Estimated by a model fitted to DFT

surrogate DFT (r2SCAN) run on silicon, diffusion of the Pd_Si-V_Si complex, neutral finished: migration barrier = 1.26 eV
surrogate DFT (r2SCAN) run on gallium arsenide, Co_i diffusion, neutral finished: migration barrier = 0.29 eV
ML-DFT (r2SCAN) run on SiO2 (P3221), Zr migration by the interstitial mechanism, α-quartz, charge +4 finished: migration barrier = 1.01 eV
surrogate DFT (r2SCAN) run on 4H-silicon carbide, diffusion of the Au_Si-V_Si complex, -1 charge state finished: migration barrier = 4.22 eV